Estimated by a model fitted to DFT

cubic InAs(100) on orthorhombic TcP3(100) by ML-predicted r²SCAN+rVV10 => W_sep 1.42 J m-2
rhombohedral GeSb2Te4(0001) on trigonal Se(10-10) by ML-predicted r²SCAN+rVV10 => W_sep 0.23 J m-2
B2 ErMg(100) on rhombohedral SrSn2As2(0001) by ML-predicted r²SCAN+rVV10 => W_sep 1.81 J m-2
orthorhombic ZrPtGe(100) on cubic Si(100) by ML-predicted r²SCAN+rVV10 (remark: this method failed a lab check: work of separation) => W_sep 4.2 J m-2
P-3m1 SrZn2P2(0001) on P-3m1 SrMg2Bi2(0001) by ML-predicted r²SCAN+rVV10 => W_sep 0.93 J m-2
CsCl-type TmTl(111) on hexagonal BN(0001) by ML-predicted r²SCAN+rVV10 (remark: this method failed a lab check: work of separation) => W_sep 0.54 J m-2
orthorhombic TiSi(110) on fcc Pt(110) by ML-predicted r²SCAN+rVV10 => W_sep 4.68 J m-2
P4/mmm FePt(001) on P63/mmc Zn(0001) by ML-predicted r²SCAN+rVV10 => W_sep 3.62 J m-2